These calculated values have been blurred a little, so none is exact

| formula | space group | system | method | remark | result |
|---|---|---|---|---|---|
| monoclinic Ga2O3 | - | first-neighbour pair formed by substitutional Zn on the Ga site and a single Ge atom replacing Ga | approximate HSE06 | - | binding energy with the Fermi level at the conduction band's bottom 0.93 eV |
| 4H-SiC | P63mc | C on Si's site next to vanadium (V, which isn't a vacancy) on Si's site | approximate HSE06 | - | binding energy ((C$_{\mathrm{Si}}$–vanadium$_{\mathrm{Si}}$)′ from C$_{\mathrm{Si}}^{×}$ + vanadium$_{\mathrm{Si}}$′, energy released on pairing) 0.27 eV |
| InGaZnO4 | P2/m | Hf atom occupying an In site paired with a V_In vacancy, an ordered alloy | approximate HSE06 | Hf_In–v_In can rearrange into a lower defect; the host may rearrange around v_In(0) | neutral complex dissociation energy 2.34 eV |
| α-Al2O3 | - | F occupying one O site next to Ge substituting for Al | approximate HSE06 | - | association energy for F_O(+1) + Ge_Al(+1) → F_O–Ge_Al(+2) -0.37 eV |
| wurtzite GaN | - | nearest-neighbor pair of substitutional P on the N sublattice and a Li atom occupying a Ga site | approximate HSE06 | Li_Ga–P_N(+4) can rearrange into a lower defect; Li_Ga–P_N(+4) has rearranged away from the named sites; Li_Ga–P_N(+2) can rearrange into a lower defect; Li_Ga–P_N can rearrange into a lower defect | transition level below conduction band (+4/+2) 3.4 eV |
| SiGe, ordered as zinc blende (the real alloy is random) | - | C on interstitial sites, q = 0 | approximate r2SCAN | - | migration barrier (in all three dimensions) 1.07 eV |
| zinc-blende GaAs | F-43m | Ga_As substitutional defect and substitutional C on the As site on neighbouring sites | approximate HSE06 | - | Fermi-level-dependent binding energy at the conduction band's bottom -0.56 eV |
| monoclinic HfO2 | - | nearest-neighbor pair of C at an O site and Ba replacing a Hf atom | approximate HSE06 | - | energy lowering upon pairing, Ba_Hf(-2) + C_O(-2) → Ba_Hf–C_O(-4) -1.41 eV |
| zincite (ZnO) | - | N on O's site next to S on O's site | approximate HSE06 | N_O–S_O can rearrange into a lower defect | pair binding energy (N_O(0) + S_O(0) → N_O–S_O(0)) 0.66 eV |
| bixbyite Y2O3 | - | +2 state of Mo atom at an interstitial site, unpaired electrons: 2 | approximate r2SCAN | If the spin changes on the way, to 4 unpaired electrons, the barrier in r2SCAN could be as low as 2.21 eV; If the spin changes on the way, to 4 unpaired electrons, the barrier in HSE06 could be as low as 2.28 eV | diffusion barrier (in all three dimensions) 2.47 eV |
| α-quartz SiO2 | P3221 | substitutional B on the Si sublattice next to N substituting for O | approximate HSE06 | - | fixed-charge binding energy (q = -1) 0.32 eV |
| rutile SnO2 | - | Sb substituting for Sn directly beside one Sb atom in place of a host Sn atom | approximate HSE06 | - | defect-pair binding energy for Sb_Sn(+1) + Sb_Sn(+1) → Sb_Sn–Sb_Sn(+2) -0.56 eV |